# Output of a DFT surrogate for real and hypothetical materials

tetragonal PrSF(001) on monoclinic ZrSe3(001) / ML-r2SCAN+rVV10 with HSE06 band edges (remark: 4f levels left out) / valence band lineup (film measured from the substrate) -0.94 eV
Ga2BP3O12 in P63/m / ML-r²SCAN / compression modulus 90 GPa
hexagonal LaSeF(0001)/cubic Cu(100) junction, coincidence cell 2 / ML-r2SCAN+rVV10 (remark: this method failed a lab check) / work of separation per unit area 1.04 J m⁻²
BaPbTeIF in P4/nmm, #129, magnesium interstitial (Mg_i) / an ML model of the study of a defect (r2SCAN, against HSE06's band edges) (remark: further charges may be stable) / defect formation enthalpy at mid-gap E_F under the growth conditions most favourable to the defect 2.15 eV
SrHfSnS5 in Cmc21, #36, antisite tin on the hafnium sublattice (Sn_Hf), growth conditions most conducive to defect formation / ML-r2SCAN+rVV10 with HSE06 band edges (remark: further charges may be stable) / ΔH_f (E_F = E_VBM + E_g/2) 0.12 eV
GaAs1−xSbx (x = 0.8125)–AlAs heterointerface (substrate: GaSb(110)) / ML-HSE06 + SOC (remark: this method failed a lab check) / valence band lineup (first layer measured from the second layer) 0.84 eV
Hf2Zr2WC5 in P63/mmc, #194 / ML-r²SCAN / compression modulus 270 GPa
Ca2OCl2 in R-3m / ML-r2SCAN+rVV10 / predicted bandgap energy 4.87 eV
a-SiO2–CuTc interface / ML-r²SCAN (remark: a learned potential made the glass; this method failed a lab check) / metal gate effective work function 4.05 eV
BaC2 in I4/mmm, #139 / ML-r²SCAN / m_e* 0.50 m0
SnThBi(21-30) surface in P63/mcm, #193 / ML-r²SCAN / γ_surf 0.87 J m⁻²
DyCoSn2 in R-3, #148 / ML-r²SCAN / G 42.0 GPa
Hf in P63/mmc, #194, dilute Fe impurity / ML-r²SCAN / E_sol relative to the pure solute element 1.12 eV
SnSbTeSI in R-3m, #166 / ML-r2SCAN and r2SCAN+rVV10 / low-frequency dielectric constant 110
non-crystalline Ta19.5Ga7.4Zn6.7O66.4 / ML-r2SCAN+rVV10 (remark: a learned potential made the glass) / ρ 6.96 g/cm^3
Sr2PF(100) surface in Fd-3m, #227, from the bulk band edges / ML-HSE / IP 3.39 eV
CaZrHf2O7 in P-1, #2 / ML-r²SCAN / G 86 GPa
Ca2Y2In3(21-31) surface in R-3m, #166 / ML-r²SCAN / workfunction 3.14 eV
LaIrF7 in P21/c, #14 / ML-r²SCAN / E_f -2.93 eV atom⁻¹
La3Ge5 in Fdd2, (100) surface / ML-r²SCAN / γ_surf 0.76 J m⁻²
Sc3Mg2RuO9 in P21/c, #14 / ML-r²SCAN / predicted bandgap energy 1.37 eV
single-layer ZrS2 in contact with Mg(10-10) / ML-r2SCAN+rVV10 with HSE06 band edges (remark: this method failed a lab check) / electron injection barrier 0.33 eV
V4CoSn5As4Au2 in P-6m2 / ML-r²SCAN / compression modulus 96 GPa
ScIr2 on top of 6H-SiC(0001) / ML-r2SCAN with HSE06 band edges (remark: this method failed a lab check) / electron injection barrier 1.15 eV